Surrogate-model predictions

* Cu₂GeTe₃(010)/LuPd(111) interface: estimated r²SCAN+rVV10 work of separation 2.12 J/m2
* VNi₃(101)/Zr₅Si₃(10-11) interface: estimated r²SCAN+rVV10 work of separation 4.59 J/m2
* VTc(110)/Cs₂PtC₂(10-10) interface: estimated r²SCAN+rVV10 (remark: this method failed a lab check: work of separation) work of separation 0.69 J/m2
* AlP(110)/KH(100) interface: estimated r²SCAN+rVV10 work of separation 0.49 J/m2
* TiAlN₂(001) [rock salt (100)]/HfSi₂(021) interface: estimated r²SCAN+rVV10 work of separation 2.03 J/m2
* Pm-3m RbCaF3(100) on Pmc21 AlInN2(100) [wurtzite (11-20)]: estimated r²SCAN+rVV10 work of separation 1.33 J/m2
* Ag₃Sn(001)/MoC(10-10) interface: estimated r²SCAN+rVV10 work of separation 1.99 J/m2
* CuPd(110)/Zr-terminated Zr₂SnC(0001) interface: estimated r²SCAN+rVV10 (remark: this method has passed no lab check, and failed one on pairs that react) work of separation 4.41 J/m2
* P-6m2 ZrTe(10-10) on P63/mmc Zr(10-10): estimated r²SCAN+rVV10 work of separation 2.03 J/m2
* AgMg(110)/Ta-terminated tungsten carbide-type TaN(10−12) interface: estimated r²SCAN+rVV10 (remark: this method has passed no lab check, and failed one on pairs that react) work of separation 2.61 J/m2
* Zr₂Se(010)/Li₂CeP₂(0001) interface: estimated r²SCAN+rVV10 (remark: this method failed a lab check: work of separation) work of separation 1.55 J/m2
* FePd(001)/InBi(001) interface: estimated r²SCAN+rVV10 work of separation 1.92 J/m2
* Sc₂O₂S(0001)/tetragonal ZrO₂(101) interface: estimated r²SCAN+rVV10 work of separation 2.71 J/m2
* Al(110)/KPrO₂(0001) interface: estimated r²SCAN+rVV10 (remark: this method failed a lab check: work of separation) work of separation 0.38 J/m2
* Rh(111)/Nb₃Si₂(100) interface: estimated r²SCAN+rVV10 work of separation 4.91 J/m2
* R-3 Ba2BiSbO6(01-12) on Pnnm RuAs2(101): estimated r²SCAN+rVV10 work of separation 0.94 J/m2